| compound | theory | remark | shift in threshold voltage [V] |
|---|---|---|---|
| a-SiO2/a-HfO2 (oxide layer: 50% Ho + 50% Sc) | ML-r²SCAN | a learned potential made the glass; this method failed a lab check; the HfO2 is largely crystalline | -0.25 |
| amorphous SiO2/HfO2 with an oxide layer of 75% V and 25% Li | ML-r²SCAN | a learned potential made the glass; this method failed a lab check; the HfO2 is largely crystalline | -0.52 |
| a-SiO2/a-HfO2 (oxide layer: 75% Sc + 25% Eu) | ML-r²SCAN | a learned potential made the glass; this method failed a lab check; the HfO2 is largely crystalline | -0.19 |
| amorphous SiO2/HfO2 with an oxide layer of 75% C and 25% Sc | ML-r²SCAN | a learned potential made the glass; this method failed a lab check; the HfO2 is largely crystalline | -0.46 |
| a-SiO2/a-HfO2 heterostructure with a ternary oxide interlayer of 50 cation% Sc and 50 cation% Ta at a cation sheet density of 10.9×10¹⁴ cm⁻² | ML-r²SCAN | a learned potential made the glass; this method failed a lab check; the HfO2 is largely crystalline | -0.09 |
| a-SiO2/a-HfO2 (oxide layer: 75% P + 25% Lu) | ML-r²SCAN | a learned potential made the glass; this method failed a lab check; the HfO2 is largely crystalline | -0.38 |
| amorphous SiO2/HfO2 with an oxide layer of 50% Dy and 50% B | ML-r²SCAN | a learned potential made the glass; this method failed a lab check; the HfO2 is largely crystalline | -0.26 |
| a-SiO2/a-HfO2 (oxide layer: 50% Tc + 50% Ho) | ML-r²SCAN | a learned potential made the glass; this method failed a lab check; the HfO2 is largely crystalline | -0.25 |
| a-SiO2/a-HfO2 (oxide layer: 50% Lu + 50% Mg) | ML-r²SCAN | a learned potential made the glass; this method failed a lab check; the HfO2 is largely crystalline | -0.29 |
| a-SiO2/a-HfO2 (oxide layer: 50% In + 50% W) | ML-r²SCAN | a learned potential made the glass; this method failed a lab check; the HfO2 is largely crystalline | -0.20 |
| a-SiO2/a-HfO2 (oxide layer: 75% Pb + 25% Th) | ML-r²SCAN | a learned potential made the glass; this method failed a lab check; the HfO2 is largely crystalline | -0.74 |
| a-SiO2/a-HfO2 (oxide layer: 75% Al + 25% Po) | ML-r²SCAN | a learned potential made the glass; this method failed a lab check; the HfO2 is largely crystalline | -0.40 |
| a-SiO2/a-HfO2 (oxide layer: 75% Pr + 25% V) | ML-r²SCAN | a learned potential made the glass; this method failed a lab check; the HfO2 is largely crystalline | -0.46 |
| a-SiO2/a-HfO2 (oxide layer: 75% Al + 25% La) | ML-r²SCAN | a learned potential made the glass; this method failed a lab check; the HfO2 is largely crystalline | -0.16 |
| amorphous SiO2/HfO2 with an oxide layer of 75% Ge and 25% Ga | ML-r²SCAN | a learned potential made the glass; this method failed a lab check; the HfO2 is largely crystalline | -0.01 |
| amorphous SiO2/HfO2 with a dipole layer of P oxide (3.6×10¹⁴ cations/cm²) | ML-r²SCAN | a learned potential made the glass; this method failed a lab check; the HfO2 is largely crystalline | -0.48 |